Surrogate-model predictions

Task: estimate the ML-predicted r2SCAN+rVV10 result for the cubic PtAl(100)/β-BiF3(010) interface (remark: this method failed a lab check: work of separation).
Answer: work of separation per unit area 1.07 J/m^2

Q: What does ML-predicted r2SCAN+rVV10 give for P63/mmc Ta2AlC(0001) on P63mc CuI(10-10) (remark: this method failed a lab check: work of separation)?
A: The work of separation per unit area is 1.68 J/m^2.

Task: estimate the ML-predicted r2SCAN+rVV10 result for the hexagonal NiSb(10-11)/cubic TiRu(111) interface.
Answer: work of separation per unit area 3.77 J/m^2

Task: estimate the ML-predicted r2SCAN+rVV10 result for the cubic ThN(111)/B3 AlSb(100) interface (remark: this method failed a lab check: work of separation).
Answer: work of separation per unit area 2.2 J/m^2

Q: What does ML-predicted r2SCAN+rVV10 give for the cubic TmAu(110)/trigonal Te(10-10) interface (remark: this method failed a lab check: work of separation)?
A: The work of separation per unit area is 1.83 J/m^2.

Q: What does ML-predicted r2SCAN+rVV10 give for the hexagonal Ti2AlC(0001)/hexagonal PbI2(0001) interface (remark: this method failed a lab check: work of separation)?
A: The work of separation per unit area is 1.47 J/m^2.

Task: estimate the ML-predicted r2SCAN+rVV10 result for the Fe2P-type Pd2Si(11-21)/cubic Rb2Se(111) interface (remark: this method failed a lab check: work of separation).
Answer: work of separation per unit area 0.53 J/m^2

Q: What does ML-predicted r2SCAN+rVV10 give for I4/m Ti5Se4(110) on Pm-3m ThRh3(110)?
A: The work of separation per unit area is 2.7 J/m^2.